# ML estimates for known or invented materials (not calculations)

YAlGeO5 (C2/c), neutral Y vacancy, Y-rich by ML-r2SCAN → E_form 15.06 eV
iridium sesquiselenide (Ir2Se3) (No. 167) by ML-r2SCAN → me* 0.98 m0
(10-10)-oriented MAX-phase Hf2GeC surface by ML-BEEF-vdW, on RPBE's structures → Cl adsorption energy (BEEF-vdW) -1.93 eV
Ba1 Cu1 Ga1 Nd1 O5 (No. 100) by ML-r2SCAN → bulk modulus B 128 GPa
(10-1)-oriented Co1 Ge2 Ir1 V2 surface (No. 6) by ML-r2SCAN → r2SCAN-calculated fluorine adsorption energy ΔE_F -1.79 eV
Ir2 Mn1 O6 (No. 65) by ML-r2SCAN+U → Drude plasma energy ħΩ_p 2.10 eV
Ag7CuCr8Te8S32 (P-1), (110) surface by ML-r2SCAN → surface energy σ 0.34 J m⁻²
a-(TiO2)0.718(Nb2O5)0.16(Bi2O3)0.122 by ML-r2SCAN with HSE06's shift (remark: a learned potential made the glass; this method failed a lab check) → predicted Tauc optical gap 3.84 eV
interface of InGaAs (In fraction 0.4375) with In0.5Al0.125Ga0.375As on a (001) InP substrate by ML-HSE06+SOC (remark: this method failed a lab check) → valence band offset Ev(first layer) − Ev(second layer) 0.08 eV
TiZn2/GaN(10-10) Schottky contact by ML-r2SCAN with HSE06 band edges (remark: this method failed a lab check) → Schottky barrier to the conduction band 0.61 eV
a-ZrO2 with a largely disordered Nb3Hf metal gate, interfacial oxygen 7 nm⁻² by ML-r2SCAN (remark: a learned potential made the glass; this method failed a lab check) → effective work function of the metal on the dielectric 3.70 eV
(010)-oriented Ba2 In1 La1 S5 surface (No. 62), from the bulk band edges by ML-r2SCAN+rVV10 → E_vac − E_VBM 4.29 eV
interface of β-AlIn0.5Ga0.5O3 with β-AlGaO3 on a (010) β-Al1.25Ga0.75O3 substrate by an ML model of a dielectric-dependent hybrid+SOC (remark: this method failed a lab check) → conduction band offset Ec(second layer) − Ec(first layer) 1.27 eV
SrCrReO6 (P312) by ML-r2SCAN+U → me* 2.71 m0
La1 Mg1 O6 Sr1 Ta1 (No. 7), substitutional F impurity at the O site (F_O) by ML-r2SCAN with HSE06 band edges (remark: further charges may be stable) → transition level ε(0/+) measured from the VBM 4.96 eV
UNi5Si3 (Pnma), (011) surface by an ML model of the study of adsorption in HSE06+D4 (starting from r2SCAN's structures) → H adsorption energy (HSE06+D4) -0.82 eV